Predictions of a model fitted to DFT for real and hypothetical materials

## Hf5NbSi4 in P-3c1
ML-r2SCAN meta-GGA results
modulus of rigidity: 91 GPa

## Ag₂MgSnTeSe₃ in Cm
ML-r2SCAN meta-GGA results
enthalpy of formation: -0.53 eV atom⁻¹

## Na5Zn9Ga13S31 in Fm-3m
ML-HSE06 hybrid DFT results
estimated VBM–CBM gap: 2.07 eV

## Mo in Im-3m, dilute Fe solute
ML-r2SCAN meta-GGA results
solution energy E_sol (elemental solute reference): 0.61 eV

## a-Te₅₉Sb₃₃Ge₈
ML-r2SCAN+rVV10 results
remark: a learned potential made the glass
Young's modulus (Y): 20.9 GPa

## Cs₂RbLuCl₆ in Fm3̄m
ML-r2SCAN+rVV10 results
isotropic average of the lattice thermal conductivity tensor at room temperature without isotopic disorder (phonon Boltzmann equation, r2SCAN meta-GGA): 0.40 W/mK

## AlF₃ in R3̄c
ML-r2SCAN meta-GGA results
ε_s: 4.75

## Ia3̄ Ho₂O₃(110)/P4₂/mnm SnO₂(100) junction
ML-r2SCAN+rVV10 results
remark: this method failed a lab check
work of separation per unit area: 1.39 J/m2

## Li4Sn in I4/m, neutral Sn vacancy, Sn-rich
ML-r2SCAN meta-GGA results
energy of formation: 2.56 eV

## amorphous Si2Ta2O9 on InP
ML-r2SCAN with hybrid band edges results
remark: a learned potential made the glass; this method failed a lab check
CBO (Si₂Ta₂O₉ minus InP): 2.35 eV

## α-In₂Se₃ monolayer (octahedral In down)/NbC(100) interface
ML-r2SCAN+rVV10 results
work of separation without relaxation: 0.87 J/m2

## PbI₂ monolayer/In(001) interface
ML-r2SCAN+rVV10 results
work of separation without relaxation: 0.24 J/m2

## Sm2IrAgMg in P21/m
ML-r2SCAN meta-GGA results
modulus of rigidity: 21.1 GPa

## Ba₄PtAg in C2/c
ML-r2SCAN meta-GGA results
room-temperature resistivity: 76 μΩ cm

## UVCl₆ in C2/m
ML-r2SCAN+U+rVV10 results
electron effective mass m*: 6.4 m₀

## CaTi₄N₆ in Cmcm
ML-r2SCANh results
electronic dielectric constant: 10.8

## Fr₂InTe₅ in I4mm
ML-r2SCAN+rVV10 results
electron effective mass m*: 0.47 m₀

## GaTe monolayer/Pb(111) interface
ML-r2SCAN+rVV10 with HSE06 band edges results
remark: this method failed a lab check
n-SBH: 0.44 eV

## Mg2Pd6B in P63mc, (21-30) surface
ML-RPBE results
E_ads(H) from RPBE: -0.32 eV

## Al₇Te₁₀ in R32, Rh(Al) center
an ML model of the study of a defect (r2SCAN+rVV10, against HSE06's band edges) results
remark: further charges may be stable
mid-gap defect formation energy in the most favourable chemical-potential limit: 1.69 eV

## amorphous Ti69Ge17Al14 oxide
ML-r2SCAN+rVV10 results
remark: a learned potential made the glass
formation energy E_f: -3.01 eV atom⁻¹

## VRe₂O₄ in Pbcn
ML-DFT (PBEsol) results
estimated VBM–CBM gap: 0.00 eV

## MgB7 in Amm2, B migration by the interstitial mechanism, path: the easiest
ML-r2SCAN on a learned potential's paths results
activation barrier for hopping: 0.66 eV

## a-Nb₂O₅-In₂O₃-Y₂O₃ (molar ratio 59:34:7)
ML-r2SCAN+rVV10 results
remark: a learned potential made the glass
mass density: 5.30 g/cm³

## Cu₂HfF₈ in I422, at 300 K
ML-r2SCAN+U results
κ_lat without phonon-isotope scattering: 2.20 W/mK

## K₂MgZnH₆ in P2₁/c
ML-r2SCAN meta-GGA results
hole mass: 1.12 m₀

## LiTaF6 in R-3
ML-r2SCAN+D4 results
estimated VBM–CBM gap: 7.08 eV

## SrCu₂O₃(110) in I4₁/amd
ML-r2SCAN meta-GGA results
ionisation energy: 4.82 eV

## CaZr(BO₃)₂ in R3
ML-PBE0 results
estimated VBM–CBM gap: 7.37 eV

## WSe₂ monolayer/Y(0001) interface
ML-r2SCAN+rVV10 results
work of separation without relaxation: 1.82 J/m2

## LiTl2US4 in P2/m, (10-2) surface, from the bulk band edges
ML-r2SCAN meta-GGA results
ionisation energy: 4.82 eV

## Ca₄ZnGe₂N₆ in Fddd, Zn(Ca) center, in the growth that favours it most
ML-r2SCAN with HSE06 band edges results
remark: further charges may be stable
formation energy with the Fermi level at midgap: 1.26 eV